Within ML-r2SCAN+rVV10, MoTe2 monolayer supported on Al(110) is found to have a unrelaxed work of separation of 0.6 J/m².

the AgZn2FeTe4(112) surface (space group I-42m) was studied in ML-r2SCAN meta-GGA, where its ionization potential equals 5.4 eV.

Within ML-HSE06 hybrid DFT, the ZnNiPdF6(10-10) surface (space group P-31c) (from the bulk band edges) is found to have an ionization potential of 8.2 eV.

Neutral Vac(N) in Nb3V2N6 (space group P6_3/mcm) (N-rich) was studied in ML-r2SCAN meta-GGA, where its formation energy equals 2.1 eV.

MnGa2F6 (space group Imma) was studied in ML-r2SCAN+U and HSE06, where its electronic permittivity equals 2.3.

Within ML-r2SCAN meta-GGA, the (101) surface of BiNbO4 (space group Pnna) (from the bulk band edges) is found to have an ionization potential of 6.2 eV.

Cs(i) in Cs4VSb2Se3S5 (space group C2/m) was studied in ML-HSE06 hybrid DFT (remark: further charges may be stable), where its transition level above valence band (0/-1) equals 1.7 eV.

F-43m ZnSe(111)A on R3m InSe(0001), fit 2 was studied in ML-r2SCAN+rVV10 with HSE06 band edges, where its valence offset (film less substrate) equals 0.7 eV.

amorphous Hf43Ge22Te35 (at.%) was studied in ML-r2SCAN with HSE06's shift (remark: a learned potential made the glass; this method failed a lab check), where its predicted Tauc gap equals 1.8 eV.

the Mg2CuZn8(01-12) surface (space group R-3m) was studied in ML-r2SCAN meta-GGA, where its surface energy equals 1.0 J/m².

Y3Mg3CuMo2 (space group P-62m) was studied in ML-r2SCAN meta-GGA, where its bulk modulus equals 70 GPa.

Within ML-r2SCAN meta-GGA, a Hf5Si3/Si(111) Schottky junction, with segregated W is found to have an interface energy of 0.8 J/m².